Sr2Cu2CoO2S2 (I4/mmm) | ML-r2SCAN shifted to the HSE06 gap | photovoltaic efficiency limit of a 0.5 μm film from direct optical transitions: 9.7 %
CdIn$_4$Sb$_4$Se (R3m) | ML-r2SCAN+rVV10 shifted to the HSE06 gap | photovoltaic efficiency limit of a 0.5 μm film from direct optical transitions: 10.0 %
RbWHP2O9 (P21/c) | ML-r2SCAN shifted to the HSE06 gap | photovoltaic efficiency limit of a 0.5 μm film from direct optical transitions: 0.0 %
CsPuGeSe3 (P21/m) | ML-r2SCAN+rVV10 shifted to the HSE06 gap | photovoltaic efficiency limit of a 0.5 μm film from direct optical transitions: 25.2 %
LuBO$_3$ (P$\bar{6}$2c) | ML-r2SCAN shifted to the HSE06 gap | photovoltaic efficiency limit of a 0.5 μm film from direct optical transitions: 0.1 %
C$_{22}$F$_{36}$AlBr$_6$O$_{12}$ (P$\bar{1}$) | ML-r2SCAN+rVV10 shifted to the HSE06 gap | photovoltaic efficiency limit of a 0.5 μm film from direct optical transitions: 8.0 %
Zr$_2$Cr(PO$_4$)$_3$ (C2/c) | ML-r2SCAN+U shifted to the HSE06 gap | photovoltaic efficiency limit of a 0.5 μm film from direct optical transitions: 1.7 %
GdMgPbI (R$\bar{3}$m) | ML-r2SCAN+rVV10 shifted to the HSE06 gap | photovoltaic efficiency limit of a 0.5 μm film from direct optical transitions: 15.1 %
K$_2$CaTiTe$_4$ (I$\bar{4}$2m) | ML-r2SCAN+rVV10 shifted to the HSE06 gap | photovoltaic efficiency limit of a 0.5 μm film from direct optical transitions: 21.8 %
C$_8$H$_9$BrO$_2$ (Pnma) | ML-r2SCAN+rVV10 shifted to the HSE06 gap | photovoltaic efficiency limit of a 0.5 μm film from direct optical transitions: 0.0 %
BaSrMgWO$_6$ (F$\bar{4}$3m) | ML-r2SCAN shifted to the HSE06 gap | photovoltaic efficiency limit of a 0.5 μm film from direct optical transitions: 0.0 %
MnFeO$_2$ (I422) | ML-r2SCAN+U shifted to the HSE06 gap | photovoltaic efficiency limit of a 0.5 μm film from direct optical transitions: 13.2 %
V$_3$SF$_{11}$ (P$\bar{3}$m1) | ML-r2SCAN+U+rVV10 shifted to the HSE06 gap | photovoltaic efficiency limit of a 0.5 μm film from direct optical transitions: 11.4 %
TlY(SeO3)2 (R3) | ML-r2SCAN shifted to the HSE06 gap | photovoltaic efficiency limit of a 0.5 μm film from direct optical transitions: 0.0 %
H$_{14}$PbC$_9$O (P$\bar{1}$) | ML-r2SCAN+rVV10 shifted to the HSE06 gap | photovoltaic efficiency limit of a 0.5 μm film from direct optical transitions: 0.1 %
Mg$_2$Tl$_2$Ag$_2$SBr$_{10}$ (I$\bar{4}$) | ML-r2SCAN+rVV10 shifted to the HSE06 gap | photovoltaic efficiency limit of a 0.5 μm film from direct optical transitions: 22.7 %
NaMg$_2$RhH$_8$ (P$\bar{3}$m1) | ML-r2SCAN shifted to the HSE06 gap | photovoltaic efficiency limit of a 0.5 μm film from direct optical transitions: 0.0 %
Na$_3$Al$_2$As$_3$ (Cmcm) | ML-r2SCAN shifted to the HSE06 gap | photovoltaic efficiency limit of a 0.5 μm film from direct optical transitions: 16.2 %
RbCs$_3$Cd$_2$Sn$_2$ (Pm) | ML-r2SCAN shifted to the HSE06 gap | photovoltaic efficiency limit of a 0.5 μm film from direct optical transitions: 16.9 %
ZrBr$_2$Cl$_2$ (P2/c) | ML-r2SCAN+rVV10 shifted to the HSE06 gap | photovoltaic efficiency limit of a 0.5 μm film from direct optical transitions: 0.2 %
Ba$_{11}$Tl$_2$PN$_2$F$_{15}$ (C2/m) | ML-r2SCAN+rVV10 shifted to the HSE06 gap | photovoltaic efficiency limit of a 0.5 μm film from direct optical transitions: 9.9 %
Cs$_2$AgTaS$_4$ (Fddd) | ML-r2SCAN+rVV10 shifted to the HSE06 gap | photovoltaic efficiency limit of a 0.5 μm film from direct optical transitions: 0.5 %
SiGeRuO6 (C2/m) | ML-r2SCAN shifted to the HSE06 gap | photovoltaic efficiency limit of a 0.5 μm film from direct optical transitions: 13.5 %
NiGaAlO$_4$ (Cmcm) | ML-r2SCAN+U shifted to the HSE06 gap | photovoltaic efficiency limit of a 0.5 μm film from direct optical transitions: 0.0 %
RbK2Gd(SbO4)2 (P-3m1) | ML-r2SCAN shifted to the HSE06 gap | photovoltaic efficiency limit of a 0.5 μm film from direct optical transitions: 0.1 %
Ba$_3$Bi$_2$ (P$\bar{3}$m1) | ML-r2SCAN shifted to the HSE06 gap with spin–orbit coupling | photovoltaic efficiency limit of a 0.5 μm film from direct optical transitions: 5.0 %
Cs$_5$CaSi$_2$PoAu (P2$_1$) | ML-r2SCAN+rVV10 shifted to the HSE06 gap | photovoltaic efficiency limit of a 0.5 μm film from direct optical transitions: 24.5 %
Ca$_3$Mn$_3$(AsO$_4$)$_4$ (P2$_1$/c) | ML-r2SCAN+U shifted to the HSE06 gap | photovoltaic efficiency limit of a 0.5 μm film from direct optical transitions: 0.1 %
Ti$_2$Mn$_2$MoWO$_{12}$ (P$\bar{3}$1c) | ML-r2SCAN+U shifted to the HSE06 gap | photovoltaic efficiency limit of a 0.5 μm film from direct optical transitions: 15.8 %
Na2ZrOS2 (Cmc21) | ML-r2SCAN shifted to the HSE06 gap | photovoltaic efficiency limit of a 0.5 μm film from direct optical transitions: 0.4 %
LiYSiO4 (Pnma) | ML-r2SCAN shifted to the HSE06 gap | photovoltaic efficiency limit of a 0.5 μm film from direct optical transitions: 0.0 %
CsK$_3$CdAsP (R3m) | ML-r2SCAN shifted to the HSE06 gap | photovoltaic efficiency limit of a 0.5 μm film from direct optical transitions: 18.9 %